Task: estimate the ML-r2SCAN+rVV10 with HSE06 band edges result for Pd(100) (Fm-3m) deposited on GaN(11-20) (P63mc) (remark: this method failed a lab check).
Answer: Schottky barrier height for holes 1.65 eV

Q: What does ML-r2SCAN+rVV10 with HSE06 band edges give for C(0001) (P63/mmc) deposited on ScBO3(10-14) (R-3c), lattice match 2 (remark: this method failed a lab check)?
A: The Schottky barrier height for holes is 3.91 eV.

Q: What does ML-r2SCAN+rVV10 with HSE06 band edges give for ErAs(100) (Fm-3m) deposited on YCuO2(10-10) (P63/mmc) (remark: this method failed a lab check; 4f levels left out)?
A: The Schottky barrier height for holes is 2.43 eV.

Task: estimate the ML-r2SCAN+rVV10 with HSE06 band edges result for TiW(110) (Fd-3m) [bcc (110)] deposited on Cu2SiS3(010) (Cc) (remark: this method failed a lab check).
Answer: Schottky barrier height for holes 1.37 eV